## Sn-terminated Zr2SnC(0001) (211 MAX type) with a Ni(111) overlayer
ML-r²SCAN+rVV10 results
remark: this method failed a lab check
work of interfacial separation per unit area: 3.30 J/m²

## amorphous 88.3ZrO2·11.7La2O3
ML-r²SCAN+rVV10 results
remark: a learned potential made the glass
mass per unit volume: 5.67 g cm⁻³

## Mg8GaSi7V16 in I-4, (103) surface
ML-DFT (r2SCAN) results
specific surface energy: 1.60 J/m²

## Ba2LaO3Te3W in P21/c
ML-r²SCAN+U and HSE06 results
electronic dielectric constant: 6.50

## tetragonal WSi2(110) on cubic CaSe(100)
ML-r²SCAN+rVV10 with HSE06 band edges results
remark: this method failed a lab check
n-SBH: 0.99 eV

## Al3FeMn in Cmcm
ML-DFT (r2SCAN) results
incompressibility: 111 GPa

## ScPd5Sb in P4/mmm, (112) surface
ML-DFT (r2SCAN) results
vacuum work function: 4.64 eV

## a-La0.42Si0.31Ti0.27O1.01N0.52
ML-DFT (r2SCAN) results
remark: a learned potential made the glass
estimated band gap including tail states: 2.56 eV